tetragonal Ba10LaAs3Se10 [I-4m2]
functional: ML-DFT (r2SCAN)
average linear thermal expansivity at T = 300 K: 14.8 10⁻⁶/K